| Crystal | Space group | Theory | Remark | Result |
|---|---|---|---|---|
| P6222 CrSi2(10-10) on P42/mnm GeO2(100) | - | ML-r2SCAN+rVV10 | this method failed a lab check | interface separation energy 2.17 J/m^2 |
| scandium oxyorthosilicate | I4/m, tetragonal | ML-r2SCAN | - | optical dielectric constant 3.70 |